{"formula": "K3AlAs2", "sg": "P-1", "case": "O on As's site", "xc": "ML-r²SCAN+rVV10 with HSE06 band edges", "remark": "further charges may be stable", "trap level Et − Ev (0/+1) [eV]": 1.05}
{"formula": "(010)-oriented orthorhombic Y4Zn5Si6 surface", "sg": "Cmc2_1, #36", "xc": "ML-r2SCAN", "surface energy γ [J/m2]": 1.13}
{"formula": "monolayer WS2 on RhTe2", "xc": "ML-r²SCAN+rVV10 with HSE06 band edges", "remark": "this method failed a lab check", "electron injection barrier [eV]": 1.12}
{"formula": "CoSnSb", "sg": "Pmn21", "xc": "ML-r2SCAN", "ρ(300 K) [μΩ·cm]": 27.0}
{"formula": "(001)-oriented monoclinic YLa3O surface", "sg": "P2_1/c, #14", "xc": "ML-r2SCAN", "surface energy γ [J/m2]": 0.82}
{"formula": "triclinic (NH4)2TiP4O13", "sg": "P-1, #2", "case": "carriers: both", "xc": "ML-HSE06 with spin-orbit coupling where it matters, averaged at 300 K, over all directions", "average effective mass of holes with the HSE06 hybrid functional [mₑ]": 11.2}
{"formula": "Co2MnSi (110) [Fm-3m]/indium arsenide (110) [F-43m]", "xc": "ML-r²SCAN+rVV10 with HSE06 band edges", "remark": "this method failed a lab check", "electron injection barrier [eV]": -0.64}
{"formula": "β-Al0.5In0.5GaO3/β-In0.25Ga1.75O3 on β-Al0.25Ga1.75O3(010)", "xc": "an ML model of a dielectric-dependent hybrid + spin-orbit coupling", "remark": "this method failed a lab check", "conduction band offset (β-In0.25Ga1.75O3 relative to β-Al0.5In0.5GaO3) [eV]": -0.11}